Approximate values from a learned model for real and hypothetical materials

LaSe(100) [Fm-3m] deposited on PbTi3O7(001) [P21/m], fit 2 by ML-r²SCAN+rVV10 with HSE06 band edges (remark: this method failed a lab check) => ΦBn 0.41 eV
Fm-3m LaBi(100) on Fm-3m BaF2(111) by ML-r²SCAN+rVV10 with HSE06 band edges (remark: this method failed a lab check) => ΦBn 2.20 eV
CuSe2(001) [Pnnm] deposited on Sn2S3(001) [Pnma] by ML-r²SCAN+rVV10 with HSE06 band edges (remark: this method failed a lab check) => ΦBn 0.64 eV
Cu(110) [Fm-3m] deposited on CuAlTe2(001) [I-42d] by ML-r²SCAN+rVV10 with HSE06 band edges (remark: this method failed a lab check) => ΦBn 1.72 eV